ML estimates for materials that may not exist (not first-principles results).

1L-BiOCl contacted by NiAl (110) by ML-r2SCAN+rVV10 with HSE06 band edges (remark: this method failed a lab check) => electron barrier -0.01 eV
trigonal RbBaYCl6 (No. 163) by ML-r2SCAN+rVV10 => electron effective mass 5.8 electron masses
MgAg2Ga8 (C2/m), neutral Mg vacancy, Mg-rich by ML-r²SCAN => formation energy 0.65 eV
interface of InGaAs (In fraction 0.0625) with Al0.1875Ga0.8125As0.3125P0.6875, (001) orientation, at the in-plane lattice constant of In0.1875Al0.8125P by ML-HSE06 + SOC (remark: this method failed a lab check) => electron barrier from the first layer into the second 0.19 eV
monoclinic Na2P2O7 (No. 12) by ML-HSE => estimated band gap 6.13 eV
interface of InAlAs (In fraction 0.1875) with In0.1875Al0.8125As0.0625P0.9375, (001) orientation, at the in-plane lattice constant of GaAs by ML-HSE06 + SOC (remark: this method failed a lab check) => electron barrier from the first layer into the second -0.29 eV
NbSn3S2F11 (C2/c) by ML-r2SCAN+rVV10 => bulk modulus 21.5 GPa
monoclinic Ba2Ni(PO4)2(100) (No. 14) by ML-r²SCAN => ionization energy 5.01 eV